Q: What does ML-DFT-r2SCAN give for Sr3TeO6 (P2_1/c, no. 14)?
A: The ε_s is 13.6.

Q: What does ML-r²SCAN, quasi-harmonic to first order give for BiTaO4 (I4_1/amd, no. 141)?
A: The r2SCAN-calculated average linear thermal expansivity at T = 300 K is 4.8 ppm/°C.